Surrogate-model predictions

AlTi4N3 (0001) (P63/mmc) on K2PtS2 (001) (Immm) by ML-r2SCAN+rVV10 (remark: this method failed a lab check: work of separation) → work of separation 0.5 J/m²
NiSi2 (111) (Fm-3m) on Co2AlSi2 (11-20) (P-3m1) by ML-r2SCAN+rVV10 → work of separation 2.6 J/m²
Fm-3m Pt(100) on Pa-3 PtP2(100) by ML-r2SCAN+rVV10 (remark: this method failed a lab check: work of separation) → work of separation 3.7 J/m²
YSi2 (10-10) (P6/mmm) on Pd3Sn (100) (Pm-3m) by ML-r2SCAN+rVV10 → work of separation 4.7 J/m²
ThSe (100) (Fm-3m) on ZnSe (100) (F-43m) by ML-r2SCAN+rVV10 (remark: this method failed a lab check: work of separation) → work of separation 1 J/m²
Fm-3m Pd(111) on P6/mmm AlB2(10-11) by ML-r2SCAN+rVV10 → work of separation 4.1 J/m²
Tl (0001) in contact with Ca-terminated CaZrO3 (010) by ML-r2SCAN+rVV10 (remark: this method failed a lab check: a work of adhesion's change between two substrates) → work of separation 0.6 J/m²
VTc (111) (Pm-3m) on TlI (001) (Cmcm) by ML-r2SCAN+rVV10 (remark: this method failed a lab check: work of separation) → work of separation 1.5 J/m²
MoB2 (10-14) (R-3m) on Ti (0001) (P63/mmc) by ML-r2SCAN+rVV10 → work of separation 5.7 J/m²
Nb (110) (Im-3m) on CuPN2 (100) (I-42d) by ML-r2SCAN+rVV10 (remark: this method failed a lab check: work of separation) → work of separation 3.6 J/m²
P-3m1 Hf2N2S(0001) on P4/mmm Ca3BN3(110) by ML-r2SCAN+rVV10 → work of separation 1.5 J/m²
MoC (10-10) (P-6m2) on ScTaO4 (110) (P2/c) by ML-r2SCAN+rVV10 (remark: this method failed a lab check: work of separation) → work of separation 1.1 J/m²
Os (0001) in contact with Ti2N (101) by ML-r2SCAN+rVV10 (remark: this method has passed no lab check, and failed one on pairs that react) → work of separation 4 J/m²
CuAu (101) in contact with YF3 (010) by ML-r2SCAN+rVV10 (remark: this method failed a lab check: a work of adhesion's change between two substrates) → work of separation 0.4 J/m²
Pnma Sr2Sn(100) on Pna21 ZnGeN2(100) by ML-r2SCAN+rVV10 → work of separation 1.8 J/m²
Pm-3m Ni3Si(100) on P63/mmc Ti(10-11) by ML-r2SCAN+rVV10 → work of separation 5.4 J/m²
R-3m CaCN2(01-12) on R-3m RbLaSe2(10-14) by ML-r2SCAN+rVV10 → work of separation 0.4 J/m²
MnIr (101) (P4/mmm) on Pd13Te3 (111) (Fd-3m) by ML-r2SCAN+rVV10 → work of separation 3.4 J/m²
BeF2 (10-11) (P3121) on CaI2 (0001) (P-3m1) by ML-r2SCAN+rVV10 → work of separation 0.2 J/m²
VN (100) (Fm-3m) on WB (001) (I41/amd) by ML-r2SCAN+rVV10 → work of separation 2.6 J/m²
LaBi (100) (Fm-3m) on CsCuO (010) (Cmcm) by ML-r2SCAN+rVV10 (remark: this method failed a lab check: work of separation) → work of separation 0.5 J/m²
CuPd (110) in contact with LiF (110) by ML-r2SCAN+rVV10 (remark: this method failed a lab check: a work of adhesion's change between two substrates) → work of separation 0.7 J/m²
Sb2Te (0001) (P-3m1) on W (110) (Im-3m) by ML-r2SCAN+rVV10 → work of separation 2 J/m²
LaBi (100) (Fm-3m) on HfO2 (11-1) (P21/c) by ML-r2SCAN+rVV10 (remark: this method failed a lab check: work of separation) → work of separation 0.8 J/m²
R-3m Pt3Te4(0001) on P6/mmm YGa2(11-20) by ML-r2SCAN+rVV10 → work of separation 1.3 J/m²
Pnma PtGe(001) on Cmcm La3TaO7(001) by ML-r2SCAN+rVV10 (remark: this method failed a lab check: work of separation) → work of separation 1.6 J/m²